Calculated results with some random noise added

1. ferroelectric orthorhombic HfO<sub>2</sub>, Y–Y complex (Y<sub>Hf</sub>–Y<sub>Hf</sub>): approximate HSE (remark: the host may rearrange around Y_Hf–Y_Hf(+2); the host may rearrange around Y_Hf(+1)) binding energy (positive if they attract) (Y_Hf(+1) + Y_Hf(+1) → Y_Hf–Y_Hf(+2)) 0.16 eV
2. α-Al2O3 in R-3c, Mg on Al's site next to Si on Al's site: approximate HSE binding energy (positive if they attract) (between neutral defects) 7.97 eV